{"compound": "orthorhombic PtSc2ZrO6", "space_group": "Cmmm", "method": "ML-r²SCAN", "vibrational free energy (298 K) [meV/atom]": 40}
{"compound": "HfTi5Fe4", "space_group": "P4/mmm", "method": "ML-r²SCAN", "permittivity at 633 nm (ε1)": 11.5}
{"compound": "rhombohedral HgZn6Te7", "space_group": "R3", "method": "ML-DD-r2SCANH with spin-orbit coupling", "excess of the least direct gap over the band gap by DD-r2SCANH [eV]": 0.000}
{"compound": "orthorhombic Sr2CaZrS5", "space_group": "Cmc21", "method": "ML-r²SCAN", "largest shear d [pC/N]": 15.1}
{"compound": "cubic TaAl4Fe2AgRu6", "space_group": "F-43m", "method": "ML-r²SCAN", "colour CIELAB (L*)": 78.9}
{"compound": "orthorhombic Na2MgNpF8", "space_group": "Fdd2", "method": "ML-r²SCAN", "distance to the next valence band of its spin [eV]": 0.004}
{"compound": "triclinic C12H7BaF5Ag", "space_group": "P-1", "method": "ML-r2SCAN+rVV10 shifted to the HSE06 gap", "direct absorption at 589 nm [per μm]": 0.0}
{"compound": "orthorhombic ZrNiSi3", "space_group": "Cmmm", "method": "ML-r²SCAN", "elastic constant (C12) [GPa]": 94}